Surrogate-model predictions for known or invented materials (not calculations):

Calculations on Ca₃Au₄Cd₄ (#71) with ML-r²SCAN yield a −ε′/ε″ (633 nm) of 1.0. Calculations on Ca₂Zn₂Al (#127) with ML-r²SCAN yield a −ε′/ε″ (633 nm) of 0.8. With ML-r²SCAN, we obtain for Pd₅GeSi (#123) a −ε′/ε″ (633 nm) of 0.2. With ML-r²SCAN, we obtain for AuSc4Co5 (P4/mmm) a −ε′/ε″ (633 nm) of 0.0. With ML-r²SCAN, we obtain for Hf₃C₅ (#71) a −ε′/ε″ (633 nm) of 0.1. Calculations on TiIn₄ (#74) with ML-r²SCAN yield a −ε′/ε″ (633 nm) of 0.1. With ML-r²SCAN, we obtain for TaMn4Ga (F-43m) a −ε′/ε″ (633 nm) of 0.1. Calculations on Ta₃Ti₂Mg₂ (#61) with ML-r²SCAN yield a −ε′/ε″ (633 nm) of 0.3.